Estimated by a model fitted to DFT

ML-DFT-HSE06 gives diffusion of interstitial Se in elemental silicon (Si) (q=0) a migration barrier of 1.52 eV.

ML-predicted DFT-HSE06 gives diffusion of interstitial Mo in rutile titanium(IV) oxide (q=+3) a migration barrier of 1.82 eV.

ML-DFT-r2SCAN predicts that Se migration by the vacancy mechanism in SrTiO3 [I4/mcm] (tetragonal, on O's site, paired with a vacancy of O, charge 0) has a migration barrier of 2.26 eV.

estimated DFT-r2SCAN predicts that diffusion of interstitial S in rhombohedral yttrium oxide fluoride (q=0) has a migration barrier of 1.14 eV.

ML-estimated DFT-r2SCAN gives diffusion of interstitial Cr in zinc-blende boron nitride (q=0) a migration barrier of 2.35 eV.

ML-estimated DFT-HSE06 predicts that diffusion of interstitial S in fluorite-type calcium difluoride (q=+2) has a migration barrier of 1.41 eV.

surrogate DFT-r2SCAN gives diffusion of interstitial N in aluminium arsenide (AlAs) (q=+2) a migration barrier of 1.56 eV.

estimated DFT-r2SCAN gives vacancy-assisted diffusion of substitutional Sb on Ni sites in nickel (Ni) a migration barrier of 1.32 eV.